Estimates, from a fitted model

Each compound, then its ML-estimated lattice component of the thermal conductivity [W m⁻¹ K⁻¹]
CuGe2 | 2.97
La$_{0.2275}$Ce$_{0.6825}$Fe$_{4}$Sb$_{11.97}$ | 1.42
Pb$_{0.99}$Sb$_{0.01}$S | 1.82
HoSbS | 4.09
KAg$_{4}$Se$_{3}$ | 0.316
AgGe2S4 | 1.45
Al6SbP5 | 24.0
Cu$_{0.71}$Ag$_{0.29}$InTe$_{2}$ | 2.12
LaAsS | 3.70
GeBiSe$_{3}$ [R$\bar{3}$] | 1.08
Te$_{3}$Ru | 5.8
LuNi0.78Co0.22Sb | 3.87
CaAlO$_{2}$ | 9.2
ErCoTe3 | 1.87
KHoTe$_{2}$ | 2.08
Nd$_{3}$Ge$_{4}$Rh$_{4}$ | 3.27
Eu0.95Ba0.05Cd2Sb2 | 1.23
Yb$_{0.8}$Bi$_{0.2}$S | 2.89
Bi$_{2}$Ag$_{0.002}$Cu$_{0.008}$Se$_{3}$ | 0.90
ordered SnTe$_{0.5}$Se$_{0.5}$ | 0.85
La0.89Fe3.9Os0.1Sb12.02 | 1.46
CsS$_{5}$SnTa | 0.76
Ca$_{0.94}$Fe$_{0.2}$P$_{12.07}$Ru$_{3.8}$ | 8.5
Cu$_{0.39}$Rb$_{0.61}$GaTe$_{2}$ | 0.92